Estimated by a model fitted to DFT

We ran ML-predicted HSE06 on Cl on O's site next to interstitial Cu in α-Al2O3 (remark: shallow levels aren't counted) and found that its depth of the +2/0 level below the CBM is 1.52 eV.

When a complex of a H atom at an interstitial site and an extra, interstitial Mn atom in rutile SnO2 is calculated with surrogate HSE06 (remark: shallow levels aren't counted), the +2/+1 transition level relative to the CBM (downward) is 0.53 eV.

We ran surrogate HSE06 on a vacancy left by a missing O atom as a nearest neighbour of one Ba atom in place of a host Si atom in α-quartz SiO2 (remark: shallow levels aren't counted) and found that its ε(+1/0) measured down from the conduction band edge is 5.4 eV.

We ran surrogate HSE06 on interstitial vanadium adjacent to a Nb atom occupying a Hf lattice site in baddeleyite-type hafnium oxide (remark: shallow levels aren't counted) and found that its transition level below conduction band (+3/+2) is 2.83 eV.

We ran ML-predicted HSE06 on Si on O's site next to interstitial Mn in alpha-quartz GeO2 (P3121) (remark: shallow levels aren't counted) and found that its E_C − ε(0/-1) is 0.95 eV.

We ran ML-predicted HSE06 hybrid DFT on the vanadium interstitial next to an O monovacancy in bixbyite In₂O₃ (remark: shallow levels aren't counted) and found that its (+5/+4) defect level below the bottom of the conduction band is 1.19 eV.

When the V_Si-Mn_i complex in 3C-SiC (F-43m) is calculated with ML-estimated HSE06 (remark: shallow levels aren't counted), the charge transition level (0/-1) below the conduction band minimum is 0.15 eV.

When a nearest-neighbor pair of a Ni_i interstitial and Lu replacing an Al atom in zinc-blende AlAs (F-43m) is calculated with estimated HSE06 (remark: shallow levels aren't counted), the energy of the +1/0 transition below the conduction band bottom is 1.55 eV.

We ran ML-HSE06 on substitutional Fe on the Al site next to the Ge_Al substitutional defect in wurtzite AlN (remark: shallow levels aren't counted) and found that its +1/0 level below the conduction band minimum is 2.83 eV.

We ran ML-HSE06 on F substituting for O immediately neighbouring one Cu atom in an interstitial position in beta-Ga2O3 (remark: shallow levels aren't counted) and found that its CBM-referenced depth of ε(+2/0) is 0.62 eV.

When an extra H atom between lattice sites and the C-on-O substitution side by side in cubic Y2O3 (Ia-3) is calculated with surrogate HSE06 (remark: shallow levels aren't counted), the transition level below conduction band (+7/+5) is 4.58 eV.

We ran ML-estimated HSE06 on a nearest-neighbor pair of Re replacing a B atom and Cl replacing a N atom in cubic BN (remark: shallow levels aren't counted) and found that its +1/0 transition level relative to the CBM (downward) is 1.17 eV.

When a nearest-neighbor pair of B at a Ga site and As replacing a Ga atom in wurtzite GaN is calculated with estimated HSE06 (remark: shallow levels aren't counted), the depth of the +2/0 level below the CBM is 0.83 eV.

We ran surrogate HSE06 on the La_W-F_i pair in bulk 2H-WSe2 (remark: shallow levels aren't counted) and found that its -1/-2 transition level relative to the CBM (downward) is 0.63 eV.

When substitutional sulfur on the oxygen sublattice next to an O_i interstitial in crystalline InGaZnO4, with Ga and Zn ordered in rows is calculated with ML-HSE06 (remark: shallow levels aren't counted), the +2/0 transition level relative to the CBM (downward) is 1.38 eV.

We ran estimated HSE06 on N on Si's site next to interstitial vanadium (V, which isn't a vacancy) in diamond cubic Si (Fd-3m) (remark: shallow levels aren't counted) and found that its (+/0) charge transition level below the CBM is 0.6 eV.

We ran estimated HSE06 on the Nb_Zr-Co_i complex in monoclinic ZrO2 (remark: shallow levels aren't counted) and found that its +1/0 level below the conduction band minimum is 1.37 eV.

When Mo on La's site next to Sr on La's site in hexagonal La2O3 (P-3m1) is calculated with ML-HSE06 (remark: shallow levels aren't counted), the transition level below conduction band (0/-1) is 1.31 eV.

We ran ML-HSE06 on S on O's site next to Se on O's site in wurtzite ZnO (remark: shallow levels aren't counted) and found that its depth of the +1/0 level below the CBM is 1.94 eV.

We ran ML-HSE06 on lutetium replacing a zirconium atom beside a La_Hf substitution in HfZrO4 (Pc) (an ordered alloy) (remark: shallow levels aren't counted) and found that its 0/-2 level below the conduction band minimum is 4.5 eV.

When the S_O-V_Ti complex in anatase TiO2 is calculated with ML-estimated HSE06 (remark: shallow levels aren't counted), the charge transition level (0/-2) below the conduction band minimum is 0.93 eV.

We ran surrogate HSE06 on Si on the Ca sublattice and Si substituting for Ca on neighbouring sites in fluorite CaF2 (remark: shallow levels aren't counted) and found that its transition level below conduction band (+2/0) is 3.05 eV.

We ran surrogate HSE06 on P on Si's site next to Y on Si's site in orthorhombic Si2N2O (remark: shallow levels aren't counted) and found that its distance of the -2/-4 level below the conduction band is 0.02 eV.

We ran estimated HSE06 on the Zn_Be substitutional defect and the N_i defect side by side in wurtzite BeO (P63mc) (remark: shallow levels aren't counted) and found that its E_C − ε(0/-1) is 5.67 eV.